Surrogate-model predictions for possibly hypothetical materials (not simulated directly).

ML-r²SCAN+U run on CaIn2La2Mn6O17 (Pm, No. 6) finished: estimated band gap = 0.00 eV
ML-r²SCAN+U run on CaLaCrMoO6 (Pc) finished: estimated band gap = 1.20 eV
ML-DFT-r2SCAN run on CaY2Ag2O5 (C2/m) finished: estimated band gap = 2.85 eV
ML-DFT-r2SCAN run on GdCo4B4 (P42/nmc) finished: estimated band gap = 0.00 eV
ML-DFT-r2SCAN run on Ba2Au5Al5 (P1) finished: estimated band gap = 0.00 eV
ML-r²SCAN+rVV10 run on Ca5SnS6 (C2/m) finished: estimated band gap = 2.27 eV
ML-DFT-r2SCAN run on Y21Zr3ScC10Cl23 (P31m) finished: estimated band gap = 0.00 eV
ML-DFT-r2SCAN run on Ga4MgNi (Cmcm, No. 63) finished: estimated band gap = 0.00 eV